Approximate values: calculated results with some random noise added.

The E_bind (neutral defects, positive if bound) obtained with approximate DFT-HSE06 for C on P's site next to Sn on In's site in zinc-blende InP (F-43m) is about 2.10 eV.
As for the hydrogen interstitial complexed with a hafnium dopant on an aluminum site in theta-Al₂O₃, the E_bind (neutral defects, positive if bound) with approximate DFT-HSE06 comes out at about 3.79 eV.
Approximate DFT-HSE06 predicts the E_bind (neutral defects, positive if bound) for a silicon–carbon divacancy in 4H-SiC (remark: v_Si can rearrange into a lower defect) to be 4.0 eV.
If you need the E_bind (neutral defects, positive if bound) for the sodium interstitial complexed with a magnesium dopant on a silicon site in α-quartz SiO₂ (P3₂21, no. 154) (remark: the host may rearrange around Mg_Si(0)), approximate DFT-HSE06 gives 7.1 eV.
What does approximate DFT-HSE06 give for the E_bind (neutral defects, positive if bound) of a vacant gallium site complexed with a hafnium dopant on an indium site in ZnGaInO₄ (P2/m, no. 10, long-range-ordered alloy) (remark: Hf_In–v_Ga can rearrange into a lower defect; the host may rearrange around v_Ga(0); v_Ga can rearrange into a lower defect)? 1.51 eV.
For the fluorine interstitial complexed with a hafnium dopant on a silicon site in alpha-quartz SiO₂ (remark: the host may rearrange around Hf_Si–F_i(0); Hf_Si–F_i can rearrange into a lower defect; F_i can rearrange into a lower defect), the E_bind (neutral defects, positive if bound) at the approximate DFT-HSE06 level of theory is about 1.2 eV.
Approximate DFT-HSE06 | a zinc dopant on an indium site complexed with a phosphorus-on-indium antisite in zinc-blende InP | E_bind (neutral defects, positive if bound) | about 1.16 eV
This section concerns a tantalum dopant on a hafnium site complexed with a carbon dopant on an oxygen site in baddeleyite-type HfO₂, whose E_bind (neutral defects, positive if bound) in approximate DFT-HSE06 is about 3.2 eV.
System: a titanium dopant on a hafnium site complexed with a scandium dopant on a hafnium site in ZrHfO₄ (Pc, no. 7, long-range-ordered alloy); functional: approximate DFT-HSE06; E_bind (neutral defects, positive if bound): about -0.1 eV.
If you need the E_bind (neutral defects, positive if bound) for the fluorine interstitial complexed with a silicon dopant on a gallium site in ZnGaInO₄ (P2/m, no. 10, long-range-ordered alloy) (remark: Si_Ga–F_i(0) can rearrange into a lower defect; Si_Ga–F_i can rearrange into a lower defect; F_i can rearrange into a lower defect), approximate DFT-HSE06 gives 2.38 eV.
Note that the approximate DFT-HSE06 E_bind (neutral defects, positive if bound) for a vacant oxygen site complexed with a silicon dopant on a scandium site in bixbyite Sc₂O₃ is 0.70 eV.
[approximate DFT-HSE06] The E_bind (neutral defects, positive if bound) for the nitrogen interstitial complexed with a silicon dopant on a hafnium site in monoclinic HfO₂ (P2₁/c, no. 14) (remark: N_i can rearrange into a lower defect) is about 1.23 eV.
Approximate DFT-HSE06 predicts the E_bind (neutral defects, positive if bound) for a sulfur dopant on a nitrogen site complexed with a magnesium dopant on a gallium site in wurtzite GaN to be about 3.4 eV.
